Surrogate-model predictions

bulk 2H-MoS2, Be_Mo-Ti_Mo complex by surrogate HSE06 (remark: shallow levels aren't counted) -> ε(-2/-3) − E_V 1.19 eV
silicon, extra, interstitial Li atom beside interstitial Fe by surrogate HSE06 (remark: shallow levels aren't counted) -> transition level above valence band (+2/+1) 0.31 eV